MoCrGaN (#187)
functional: ML-r2SCAN
Weiss temperature: -321 K